A machine-learned model estimated all of the following values to approximate the stated functional; they are not calculations or measurements. Some random noise has been added.

ML-predicted r2SCAN puts the energy of segregation (dopant at the optimal interface site minus dopant in the semiconductor) for a single Au interstitial at the buried interface of ErSi-covered SiGe(001) (remark: an idealized interface) at -3.40 eV.
Turning to the As-on-Si substitution at the boundary between SiGe(001) and a film of Yb (fcc) (remark: an idealized interface), the ML-predicted r2SCAN solute segregation energy (energy with the dopant at its preferred interface site less that with it in the semiconductor) amounts to -2.4 eV.
For the Ti2In5/Si(001) interface with a substitutional Ga atom (remark: an idealized interface), the dopant segregation energy expected from ML-predicted r2SCAN is -1.0 eV.
The ML-predicted r2SCAN prediction for the interfacial dopant segregation energy of interstitial Nb at the TaGe2/Si(001) interface (remark: an idealized interface) is about -2.7 eV.
At the ML-predicted r2SCAN level, the interfacial segregation energy for an interface between Pt2Si (ThH2 type) and SiGe(001) containing the Mo_i defect (remark: an idealized interface) is about -0.12 eV.
The ML-predicted r2SCAN dopant segregation energy (best interface site relative to the semiconductor interior, negative if the interface is preferred) for the Sc5Si3/Si(111) heterointerface hosting an extra Cl atom between lattice sites (remark: an idealized interface) is -6.0 eV.
The ML-predicted r2SCAN functional places the dopant segregation energy (best interface site relative to the semiconductor interior, negative if the interface is preferred) for the ZrMo2 (relaxed from COD 1522745)/Si(001) heterointerface hosting Ga substituting for Si (remark: an idealized interface) at about -0.88 eV.
For a substitutional Al atom placed at the Al-on-Ge(001) interface (remark: an idealized interface), ML-predicted r2SCAN gives the interface segregation energy as about -0.2 eV.
Method: ML-predicted r2SCAN; property: best-site segregation energy (interface minus semiconductor interior); structure: Ru at an interstitial site at the interface of Ni2Ge (Co2Si type) on Si(110) (remark: an idealized interface); value: -2.3 eV.
The value we adopt for the ML-predicted r2SCAN interfacial dopant segregation energy of a substitutional Mg atom in the interfacial region of Sb/Ge(001) (remark: an idealized interface) is -1.6 eV.
